Properties predicted by machine learning for real and hypothetical materials:

amorphous In0.9Pr0.1O1.5 on 4H-SiC by ML-r²SCAN with hybrid band edges (remark: a learned potential made the glass; this method failed a lab check; 4f levels left out) => conduction-band offset ΔE_c (In0.9Pr0.1O1.5 minus 4H-SiC) -1.85 eV
amorphous Al0.9La0.1O0.91N0.39 on GaN by ML-r²SCAN with hybrid band edges (remark: a learned potential made the glass; this method failed a lab check) => conduction-band offset ΔE_c (Al0.9La0.1O0.91N0.39 minus GaN) 1.95 eV
amorphous TiSrO3 on 4H-SiC by ML-r²SCAN with hybrid band edges (remark: a learned potential made the glass; this method failed a lab check) => conduction-band offset ΔE_c (TiSrO3 minus 4H-SiC) 0.04 eV
a-Ge0.8Mg0.2O1.8 on a 4H-SiC substrate by ML-r²SCAN with hybrid band edges (remark: a learned potential made the glass; this method failed a lab check) => conduction-band offset ΔE_c (Ge0.8Mg0.2O1.8 minus 4H-SiC) -0.01 eV
a-Zr0.7Nb0.3O2.15 on a Si substrate by ML-r²SCAN with hybrid band edges (remark: a learned potential made the glass; this method failed a lab check) => conduction-band offset ΔE_c (Zr0.7Nb0.3O2.15 minus Si) 0.57 eV
a-Ta0.7Tb0.3O2.2 on a GaN substrate by ML-r²SCAN with hybrid band edges (remark: a learned potential made the glass; this method failed a lab check; 4f levels left out) => conduction-band offset ΔE_c (Ta0.7Tb0.3O2.2 minus GaN) 1.52 eV
a-Y0.8Si0.2O1.6 on an InP substrate by ML-r²SCAN with hybrid band edges (remark: a learned potential made the glass; this method failed a lab check) => conduction-band offset ΔE_c (Y0.8Si0.2O1.6 minus InP) 2.77 eV
amorphous P0.9Zr0.1O2.45 on 4H-SiC by ML-r²SCAN with hybrid band edges (remark: a learned potential made the glass; this method failed a lab check) => conduction-band offset ΔE_c (P0.9Zr0.1O2.45 minus 4H-SiC) 4.36 eV
a-Sc0.8Y0.2O1.5 on a GaN substrate by ML-r²SCAN with hybrid band edges (remark: a learned potential made the glass; this method failed a lab check) => conduction-band offset ΔE_c (Sc0.8Y0.2O1.5 minus GaN) 1.63 eV
a-AlLaO3 on an InSb substrate by ML-r²SCAN with hybrid band edges (remark: a learned potential made the glass; this method failed a lab check) => conduction-band offset ΔE_c (AlLaO3 minus InSb) 3.41 eV
a-Sm2O3 on an InP substrate by ML-r²SCAN with hybrid band edges (remark: a learned potential made the glass; this method failed a lab check; 4f levels left out) => conduction-band offset ΔE_c (Sm2O3 minus InP) 2.11 eV
a-GaNdO3 on a ML WS2 substrate by ML-r²SCAN with hybrid band edges (remark: a learned potential made the glass; this method failed a lab check; 4f levels left out) => conduction-band offset ΔE_c (GaNdO3 minus WS2) 2.11 eV